Estimated by a model fitted to DFT

[estimated r2SCAN+rVV10] Pd3Te2(010) grown on cadmium fluoride (110) (remark: this method failed a lab check: work of separation): work of separation = 0.78 J/m^2